Surrogate-model predictions

surrogate hybrid DFT (HSE06) gives a defect pair of sodium on the aluminum site and an oxygen self-interstitial in sapphire (Al₂O₃) an association energy for Na_Al (q = -1) + Oᵢ (q = +1) → (Na_Al–Oᵢ) (q = 0) (positive if bound) of 2.01 eV.
ML-estimated hybrid DFT (HSE06) gives B on Ga's site next to C on O's site in β-Ga2O3 [C2/m] (remark: shallow levels aren't counted) a (4+/2+) thermodynamic transition level above the valence band edge of 2.38 eV.
estimated hybrid DFT (HSE06) gives a defect pair of carbon on the oxygen site and calcium on the silicon site in alpha-quartz SiO₂ [P3₂21] (remark: shallow levels aren't counted) a (2−/3−) thermodynamic transition level above the valence band edge of 6.54 eV.
surrogate hybrid DFT (HSE06) gives Be on Zn's site next to Cu on Zn's site in zinc-blende ZnS [F-43m] (remark: shallow levels aren't counted) a (+/0) thermodynamic transition level above the valence band edge of 0.13 eV.
surrogate hybrid DFT (HSE06) gives a defect pair of molybdenum on the silicon site and an interstitial lithium atom in zircon (ZrSiO₄) (remark: shallow levels aren't counted) a (+/0) thermodynamic transition level above the valence band edge of 4.99 eV.
estimated DFT (r2SCAN) gives In migration by the interstitial mechanism in SnO2 [P42/mnm] (rutile, charge +1) a migration barrier of 0.55 eV.
ML-estimated hybrid DFT (HSE06) predicts that a defect pair of arsenic on the nitrogen site and molybdenum on the aluminum site in AlN (remark: shallow levels aren't counted) has a (2+/+) thermodynamic transition level above the valence band edge of 1.98 eV.
estimated hybrid DFT (HSE06) predicts that a defect pair of germanium on the strontium site and nitrogen on the oxygen site in tetragonal SrTiO₃ [I4/mcm] has an association energy for Ge_Sr (q = +2) + N_O (q = -1) → (Ge_Sr–N_O) (q = +1) (positive if bound) of 0.66 eV.